Surrogate-model predictions

{"formula": "P4/mmm TaRu(110) deposited on Im-3m Li(111)", "xc": "estimated r²SCAN+rVV10", "work of separation (WoS) [J m-2]": 2.46}
{"formula": "Im-3m W(110) on Fm-3m CsF(100)", "xc": "estimated r²SCAN+rVV10", "remark": "this method failed a lab check: work of separation", "work of separation (WoS) [J m-2]": 0.32}
{"formula": "P4mm PbTiO3(100) deposited on R-3m RbHoSe2(10-14)", "xc": "estimated r²SCAN+rVV10", "work of separation (WoS) [J m-2]": 0.88}
{"formula": "Pm-3m MgAu(100) deposited on Pm-3n Mo3Ga(100)", "xc": "estimated r²SCAN+rVV10", "work of separation (WoS) [J m-2]": 2.99}
{"formula": "Au(111) on TiSi-ended Ti5Si3(10−11) (Mn5Si3 structure)", "xc": "estimated r²SCAN+rVV10", "remark": "this method has passed no lab check, and failed one on pairs that react", "interfacial cleavage energy [J m-2]": 3.09}
{"formula": "F-43m BP(110) deposited on R-3c Fe2O3(01-12)", "xc": "estimated r²SCAN+rVV10", "work of separation (WoS) [J m-2]": 1.59}
{"formula": "Sn(100) on TaSi2(11−21) (C40 type)", "xc": "estimated r²SCAN+rVV10", "remark": "this method has passed no lab check, and failed one on pairs that react", "interfacial cleavage energy [J m-2]": 1.73}
{"formula": "P6_3/mmc Zn(0001) deposited on Pm-3m SrTl(110)", "xc": "estimated r²SCAN+rVV10", "work of separation (WoS) [J m-2]": 1.32}
{"formula": "P-3m1 Sb2Te(0001) deposited on P6_3/mmc Tm(0001)", "xc": "estimated r²SCAN+rVV10", "work of separation (WoS) [J m-2]": 2.35}
{"formula": "C2/c Y2SiO5(20-1) deposited on P2_12_12_1 Ag2GeO3(001)", "xc": "estimated r²SCAN+rVV10", "work of separation (WoS) [J m-2]": 1.47}
{"formula": "Fm-3m Ir2P(111) deposited on Fd-3m Ge(100)", "xc": "estimated r²SCAN+rVV10", "remark": "this method failed a lab check: work of separation", "work of separation (WoS) [J m-2]": 2.93}
{"formula": "P-62m Pd2Ge(10-10) deposited on P2_1/c Bi2O3(010)", "xc": "estimated r²SCAN+rVV10", "remark": "this method failed a lab check: work of separation", "work of separation (WoS) [J m-2]": 0.7}
{"formula": "Fm-3m TaN(100) deposited on Pmmm KAuO2(001)", "xc": "estimated r²SCAN+rVV10", "remark": "this method failed a lab check: work of separation", "work of separation (WoS) [J m-2]": 0.27}
{"formula": "Pnma ZrPtGe(100) on I-42m Cu2CdSnS4(001)", "xc": "estimated r²SCAN+rVV10", "remark": "this method failed a lab check: work of separation", "work of separation (WoS) [J m-2]": 2.77}
{"formula": "P-3m1 Ti2O(0001) deposited on Pnma HfSi(210)", "xc": "estimated r²SCAN+rVV10", "work of separation (WoS) [J m-2]": 3.67}
{"formula": "V(110) on W-ended W2B(001) (CuAl2 structure)", "xc": "estimated r²SCAN+rVV10", "remark": "this method has passed no lab check, and failed one on pairs that react", "interfacial cleavage energy [J m-2]": 6.12}